Properties predicted by machine learning for real and hypothetical materials (not first-principles results).

Compound; Symmetry; Case; Theory; Valence band maximum below the vacuum level [eV]
NiTa₂F₁₂; P1̄; (101) surface plane, from the bulk band edges; ML-HSE06; 11.08
SrZrTeO₆; P3̄1c; (101̄2) surface plane, from the bulk band edges; ML-r2SCAN; 7.47
Gd(SH)S; P2₁/m; (011) surface plane, from the bulk band edges; ML-r²SCAN+rVV10; 5.91
BeSe; F4̄3m; (110) surface plane, from the bulk band edges; ML-r²SCAN+rVV10; 6.17